Surrogate-model predictions

## 4H-SiC in P63mc, Ga on C's site next to O on C's site
surrogate HSE results
complex binding energy (> 0 is attractive) for (Ga_{C}-O_{C})⁻ formed from Ga_{C}⁻ + O_{C}⁰: 0.98 eV

## alpha-Al2O3 in R-3c, Li on Al's site next to interstitial H
ML-estimated HSE results
remark: shallow levels aren't counted
(2+/+) thermodynamic transition level above the valence band edge: 0.3 eV

## HfO2 in Pca21, S on O's site next to W on Hf's site
estimated HSE results
remark: shallow levels aren't counted
(2-/3-) thermodynamic transition level above the valence band edge: 5.03 eV

## AlN (aluminum nitride), Na interstitial paired with a Hf atom occupying an Al lattice site
ML-predicted HSE results
complex binding energy (> 0 is attractive) for neutral defects: 1.45 eV

## β-gallium oxide in #12, Be interstitial paired with a Zr atom occupying a Ga lattice site
ML-estimated HSE results
complex binding energy (> 0 is attractive) for (Zr_{Ga}-Beᵢ)⁺ formed from Zr_{Ga}⁺ + Beᵢ⁰: 0.18 eV

## sinoite (disilicon dinitride oxide), Sn atom occupying a Si lattice site paired with a Ge atom occupying a Si lattice site
ML-estimated HSE results
complex binding energy (> 0 is attractive) for (Ge_{Si}-Sn_{Si})²⁻ formed from Ge_{Si}⁰ + Sn_{Si}²⁻: 0.22 eV